Surrogate-model predictions

We ran ML-predicted r2SCAN+rVV10 on tetragonal BaTiO<sub>3</sub> (100) covered by MnIr (112) (remark: this method failed a lab check: work of separation) and found that its work of separation is 1.93 J m-2.

We ran ML-predicted r2SCAN+rVV10 on Cr<sub>3</sub>C<sub>2</sub> (100) covered by ScSe (100) and found that its work of separation is 2.35 J m-2.

We ran ML-predicted r2SCAN+rVV10 on Sb (0001) bonded to rock salt-structured LiCl (001) (remark: this method failed a lab check: a work of adhesion's change between two substrates) and found that its work of separation is 0.23 J m-2.

We ran ML-predicted r2SCAN+rVV10 on IrO<sub>2</sub> (101) covered by ZrTe<sub>2</sub> (0001) and found that its work of separation is 0.47 J m-2.